ML-r2SCAN+rVV10 gives C6H12CoF8O8 in P-1 a stiffness coefficient c12 of 12 GPa. ML-DFT (r2SCAN) gives Ir₃La₃Zn in C2/m a stiffness coefficient c12 of 80 GPa.